{"compound": "HgGa4Sb4S", "space_group": "R3m", "system": "Hg vacancy defect", "method": "ML-r2SCAN+rVV10 with HSE06 band edges", "remark": "further charges may be stable", "ε(0/-) − E_v [eV]": 0.00}
{"compound": "Sn (100) deposited on B-type pentoxide-type Ta2O5 (100)", "method": "ML-r2SCAN+rVV10", "remark": "this method failed a lab check", "work of interfacial separation per unit area [J/m2]": 0.46}